Surrogate-model predictions

## Al4CO4(010) [Cmc2_1] on a Te(10-10) [P3_121] substrate
ML-predicted r2SCAN+rVV10 results
work of separation: 0.36 J/m²

## Fm-3m Ni(111) on Cmcm ScGe(111)
ML-predicted r2SCAN+rVV10 results
work of separation: 3.24 J/m²

## BaTiO3(100) [P4mm] on a NaLuS2(10-14) [R-3m] substrate
ML-predicted r2SCAN+rVV10 results
work of separation: 1.69 J/m²

## PrHg(111) [Pm-3m] on a SrMg2N2(0001) [P-3m1] substrate
ML-predicted r2SCAN+rVV10 results
remark: this method failed a lab check: work of separation
work of separation: 1.34 J/m²

## Ce(111) on top of ReB2(11−20)
ML-predicted r2SCAN+rVV10 results
remark: this method has passed no lab check, and failed one on pairs that react
work of separation: 4.23 J/m²

## HfSi(210) [Pnma] on a TiS3(001) [P2_1/m] substrate
ML-predicted r2SCAN+rVV10 results
remark: this method failed a lab check: work of separation
work of separation: 1.22 J/m²

## BeTe(110) [F-43m] on a GeS(100) [Pnma] substrate
ML-predicted r2SCAN+rVV10 results
work of separation: 0.27 J/m²

## Mo3Ge(110) [Pm-3n] on an Ag2BaSnSe4(001) [I222] substrate
ML-predicted r2SCAN+rVV10 results
remark: this method failed a lab check: work of separation
work of separation: 2.63 J/m²

## Ca(111) on NbN(001) (rock salt structure)
ML-predicted r2SCAN+rVV10 results
remark: this method has passed no lab check, and failed one on pairs that react
work of separation: 1.42 J/m²

## ZrTe2(0001) [P-3m1] on a BaTe2(112) [I4/mcm] substrate
ML-predicted r2SCAN+rVV10 results
remark: this method failed a lab check: work of separation
work of separation: 0.37 J/m²

## TaN(11-20) [P-6m2] on an Ag2SO4(001) [Fddd] substrate
ML-predicted r2SCAN+rVV10 results
remark: this method failed a lab check: work of separation
work of separation: 2.35 J/m²

## Pt2Si(100) [I4/mmm] on a KDyS2(10-14) [R-3m] substrate
ML-predicted r2SCAN+rVV10 results
remark: this method failed a lab check: work of separation
work of separation: 1.06 J/m²

## Mo5Si3(101) [I4/mcm] on a MoO2(100) [P2_1/c] substrate
ML-predicted r2SCAN+rVV10 results
work of separation: 2.47 J/m²

## Pm-3m MgAu(100) on Im-3m Cr(100)
ML-predicted r2SCAN+rVV10 results
work of separation: 2.72 J/m²

## HfN(100) [Fm-3m] on a RbNdSe2(10-14) [R-3m] substrate
ML-predicted r2SCAN+rVV10 results
remark: this method failed a lab check: work of separation
work of separation: 0.96 J/m²

## TiRu(110) [Pm-3m] on a V3Si(110) [Pm-3n] substrate
ML-predicted r2SCAN+rVV10 results
work of separation: 4.53 J/m²

## Fe(100) [Im-3m] on a Ni3S2(01-12) [R32] substrate
ML-predicted r2SCAN+rVV10 results
work of separation: 3.39 J/m²

## Ba3SnO(100) [Pm-3m] on a DyH2(111) [Fm-3m] substrate
ML-predicted r2SCAN+rVV10 results
work of separation: 0.93 J/m²

## Fm-3m Pd(110) on P42/mnm Ti2N(111)
ML-predicted r2SCAN+rVV10 results
work of separation: 4.81 J/m²

## Cmcm TiSi2(010) on Cc Cu2GeS3(010)
ML-predicted r2SCAN+rVV10 results
remark: this method failed a lab check: work of separation
work of separation: 2.14 J/m²

## Pbam Ru5Si3(100) on P63/mmc Ti3AlC2(0001)
ML-predicted r2SCAN+rVV10 results
work of separation: 5.04 J/m²

## MgB2(10-10) [P6/mmm] on a WS2(0001) [P6_3/mmc] substrate
ML-predicted r2SCAN+rVV10 results
remark: this method failed a lab check: work of separation
work of separation: 0.77 J/m²

## LaGa2(10-12) [P6/mmm] on a Ru2B3(10-10) [P6_3/mmc] substrate
ML-predicted r2SCAN+rVV10 results
work of separation: 2.64 J/m²

## HgIn(10-14) [R-3m] on a Zr2Se(010) [Pnnm] substrate
ML-predicted r2SCAN+rVV10 results
work of separation: 2.04 J/m²

## Rh(100) [Fm-3m] on a LaAlO3(10-11) [R-3c] substrate
ML-predicted r2SCAN+rVV10 results
remark: this method failed a lab check: work of separation
work of separation: 1.15 J/m²

## ZrSi2(010) [Cmcm] on an YB2(11-20) [P6/mmm] substrate
ML-predicted r2SCAN+rVV10 results
work of separation: 3.45 J/m²

## MnAs(10-10) [P6_3/mmc] on a CaHCl(001) [P4/nmm] substrate
ML-predicted r2SCAN+rVV10 results
remark: this method failed a lab check: work of separation
work of separation: 0.29 J/m²

## HfSiS(001) [P4/nmm] on a La2O2Se(01-11) [P-3m1] substrate
ML-predicted r2SCAN+rVV10 results
remark: this method failed a lab check: work of separation
work of separation: 0.45 J/m²

## Na(110) [Im-3m] on a NbRu(111) [P4/mmm] substrate
ML-predicted r2SCAN+rVV10 results
work of separation: 1.67 J/m²

## ZrSiS(001) [P4/nmm] on a Mo3Si(111) [Pm-3n] substrate
ML-predicted r2SCAN+rVV10 results
work of separation: 2.01 J/m²

## As2O5(101) [P2_12_12_1] on a SiO2(101) [P4_12_12] substrate
ML-predicted r2SCAN+rVV10 results
work of separation: 1.14 J/m²

## R-3m Pt2Te3(0001) on P-3m1 Li2CeP2(0001)
ML-predicted r2SCAN+rVV10 results
remark: this method failed a lab check: work of separation
work of separation: 0.54 J/m²